Output of a DFT surrogate for known or invented materials (not first-principles results).

NiPS(110) [P213, No. 198] / ML-DFT (PBEsol) / specific surface energy 0.94 J m-2
WMoMn2O8(011) [Pc, No. 7] / ML-r2SCAN meta-GGA / specific surface energy 0.69 J m-2
Be2TiC2(011) [Immm, No. 71] / ML-r2SCAN meta-GGA / specific surface energy 1.71 J m-2
Sn4Fe6Mo(103) [I4/mmm, No. 139] / ML-r2SCAN meta-GGA / specific surface energy 0.95 J m-2
ThTi3O8 [P-1], (120) surface / ML-r²SCAN+rVV10 / specific surface energy 1.14 J m-2
Rh2TiY2(311) [C2/c, No. 15] / ML-RPBE / specific surface energy 1.18 J m-2
Na7Ga [P4/nmm], (001) surface / ML-r2SCAN meta-GGA / specific surface energy 0.21 J m-2
AmO2H2Cl(100) [P21/m, No. 11] / ML-r²SCAN+rVV10 / specific surface energy 0.48 J m-2
ZnGaSnAs3 [P21], (100) surface / ML-r2SCAN meta-GGA / specific surface energy 0.60 J m-2
CoTbB(111) [P4/nmm, No. 129] / ML-DFT (PBEsol) / specific surface energy 1.71 J m-2
SrMgNi4 [I4/m], (110) surface / ML-r2SCAN meta-GGA / specific surface energy 1.23 J m-2
Pt2CaSi2(112) [P4/nmm, No. 129] / ML-r²SCAN+rVV10 / specific surface energy 1.34 J m-2
CuAlTeS [P21/m], (001) surface / ML-r²SCAN+rVV10 / specific surface energy 0.26 J m-2
Ni3Fr2Se4(111) [Fmmm, No. 69] / ML-r²SCAN+rVV10 / specific surface energy 0.33 J m-2
CsBiMnCl6 [P312], (11-20) surface / ML-r²SCAN+U+rVV10 / specific surface energy 0.25 J m-2
PtMgSrGe2(118) [I-4m2, No. 119] / ML-r2SCAN meta-GGA / specific surface energy 0.91 J m-2